ML estimates for known or invented materials (not simulated directly).

[ML-r²SCAN+rVV10] mercury(II) selenide(11-20) slab (P6222): ionization energy = 5.69 eV
[ML-r²SCAN+rVV10] ordered Cd0.2Zn0.8Se(112) slab (I-4): ionization energy = 5.99 eV
[ML-r2SCAN meta-GGA] Sr6O5Cl2(01-12) slab (R-3m): ionization energy = 4.00 eV
[ML-r²SCAN+U+rVV10] MoAgO2(001) slab (P21/m): ionization energy = 4.55 eV